Surrogate-model predictions

| Compound | Method | Remark | W_sep [J/m^2] |
|---|---|---|---|
| MAX-phase Ti₂GaN(0001)/cubic NdB₆(111) | estimated r2SCAN+rVV10 | - | 4 |
| CsCl-type HoHg(100)/orthorhombic Y₃TaO₇(010) | estimated r2SCAN+rVV10 | this method failed a lab check: work of separation | 1.9 |
| Cmcm InBr(010) on Fm-3m K2PtCl6(100) | estimated r2SCAN+rVV10 | - | 0.3 |
| hexagonal FeSn(10-10)/α-Mg₃Sb₂(0001) | estimated r2SCAN+rVV10 | this method failed a lab check: work of separation | 1 |
| fcc Th(100)/orthorhombic Zr₂Se(010) | estimated r2SCAN+rVV10 | - | 2.4 |
| cubic AlP(110)/trigonal CaMg₂As₂(0001) | estimated r2SCAN+rVV10 | - | 0.9 |
| tetragonal Ti₅Se₄(100)/hexagonal NbN(10-10) | estimated r2SCAN+rVV10 | - | 0.7 |
| MgGa₂O₄(001) (spinel structure) with a La(001) overlayer | estimated r2SCAN+rVV10 | this method failed a lab check: a work of adhesion's change between two substrates | 1.5 |
| cubic ScSe(100)/tetragonal Pb₂ZrTiO₆(110) [perovskite (100)] | estimated r2SCAN+rVV10 | this method failed a lab check: work of separation | 0.9 |
| R32 Ni3S2(01-12) on Im-3m Ta(110) | estimated r2SCAN+rVV10 | - | 4 |
| anti-ThCr2Si2-type Gd₂BiO₂(001)/cubic CaO(100) | estimated r2SCAN+rVV10 | this method failed a lab check: work of separation | 0.8 |
| Cmcm LaRh(001) on Pnma Sb2Se3(100) | estimated r2SCAN+rVV10 | this method failed a lab check: work of separation | 1.9 |